Surrogate-model predictions

estimated HSE06 run on α-Al2O3, Sn_Al substitution paired with a V_O vacancy (remark: shallow levels aren't counted) finished: position of the -2/-3 level above the VBM = 7.76 eV
ML-predicted HSE06 run on ferroelectric orthorhombic HfO2, 1NN complex of a vacancy on the Hf sublattice with the Al-on-Hf substitution finished: binding energy of the pair in charge state -3 = 0.48 eV
ML-predicted HSE06 run on 3C-SiC, vacancy-mediated Mo_C (V_C partner) with charge -2 finished: energy barrier for diffusion (excluding formation) = 4.92 eV
ML-HSE06 run on silicon, 1NN complex of Pt substituting for Si with Ge at a site normally held by Si finished: fixed-charge binding energy for Ge_Si(0) + Pt_Si(-1) → Ge_Si–Pt_Si(-1) = 0.01 eV
ML-estimated HSE06 run on quartz-type GeO2, C on O's site next to O on Ge's site finished: binding energy in the neutral charge state = 3.89 eV
ML-HSE06 run on monoclinic ZrO2 (P21/c), Ga on the Zr sublattice and N at an interstitial site side by side (remark: shallow levels aren't counted) finished: +2/+1 ionization level above the VBM = 1.56 eV
ML-predicted HSE06 run on HfZrO4 (Pc), substitutional Lu on the Hf site as a nearest neighbour of one H atom in an interstitial position, an ordered alloy finished: binding energy (positive if they attract) (Lu_Hf(-1) + H_i(-1) → Lu_Hf–H_i(-2)) = 0.12 eV
ML-estimated HSE06 run on 2H-AlN, Fe_Al-V_N complex (remark: shallow levels aren't counted) finished: transition level above valence band (+3/+2) = 0.39 eV